Estimated by a model fitted to DFT

According to surrogate r²SCAN+rVV10, hexagonal niobium nitride (10-11) deposited on RuAl2 (111) (remark: this method failed a lab check: work of separation) has a work per unit area to separate the interface into two free surfaces of 3.4 J/m2.
According to surrogate r²SCAN+rVV10, V2GaC (10-10) deposited on β-Co (110) has a work per unit area to separate the interface into two free surfaces of 2.79 J/m2.
At the surrogate r²SCAN+rVV10 level, tantalum carbide (100) deposited on yttrium dititanate (100) (remark: this method failed a lab check: work of separation) shows a work per unit area to separate the interface into two free surfaces of 1.29 J/m2.
At the surrogate r²SCAN+rVV10 level, Sr(111) on SnO2(110) (rutile structure) (remark: this method failed a lab check: a work of adhesion's change between two substrates) shows a reversible work per unit area to separate the interface into two free surfaces of 2.54 J/m2.